Properties predicted by machine learning for materials that may not exist (not calculations)

BP3O9 in Cc by ML-DFT-r2SCAN -> distance to the next valence band 0.004 eV
Cs6Ba4Au12Se13 in Im-3 by ML-r2SCAN+rVV10 -> distance to the next valence band 0.000 eV
Li8Bi3RhO10 in R-3m by ML-DFT-r2SCAN -> distance to the next valence band 0.030 eV
Ge3S2Cl2 in C2/m by ML-r2SCAN+rVV10 -> distance to the next valence band 0.681 eV
In2Al3As5 in Cmc2_1 by ML-DFT-r2SCAN -> distance to the next valence band 0.004 eV
Ba4Se3S in Pmmm by ML-r2SCAN+rVV10 -> distance to the next valence band 0.001 eV
ZnBeS2 in P-4m2 by ML-DFT-r2SCAN -> distance to the next valence band 0.003 eV
CsLiThSe3 in Cmcm by ML-r2SCAN+rVV10 -> distance to the next valence band 0.003 eV
K(H2MoO4)(HMoO4) in P2_1/c by ML-DFT-r2SCAN -> distance to the next valence band 0.000 eV
GdF2Cl in C2/m by ML-r2SCAN+rVV10 -> distance to the next valence band 0.095 eV
Rb4Li8P3H32Rh in P4/nmm by ML-DFT-r2SCAN -> distance to the next valence band 0.003 eV
Rb2PdI4Cl2 in I4/mmm by ML-r2SCAN+rVV10 -> distance to the next valence band 0.173 eV
CsV3O6(RuO3)2 in P6_3 by ML-DFT-r2SCAN -> distance to the next valence band 0.007 eV
ScGaO3 in R3c by ML-DFT-r2SCAN -> distance to the next valence band 0.004 eV
Li2Al4TlAg3Se9 in P6322 by ML-DFT-r2SCAN -> distance to the next valence band 0.063 eV
Cs2La2CeO6 in C2/m by ML-DFT-r2SCAN -> distance to the next valence band 0.014 eV
Cs2U3O8(TeO3)2 in P-1 by ML-DFT-r2SCAN -> distance to the next valence band 0.173 eV
Ba3CaHf4O12 in Pm by ML-DFT-r2SCAN -> distance to the next valence band 0.000 eV
K2YIO6 in Fm-3m by ML-DFT-r2SCAN -> distance to the next valence band 0.000 eV
CaAcO2F in I4mm by ML-r2SCAN+rVV10 -> distance to the next valence band 0.306 eV
K2CrI5 in Fmmm by ML-r2SCAN+rVV10 -> distance to the next valence band 0.079 eV
Ca3GeZr2N6 in C2/m by ML-DFT-r2SCAN -> distance to the next valence band 0.005 eV
Ca(OH)I in P-1 by ML-DFT-r2SCAN -> distance to the next valence band 0.067 eV
Rb2YGaSi4O12 in C2/c by ML-DFT-r2SCAN -> distance to the next valence band 0.003 eV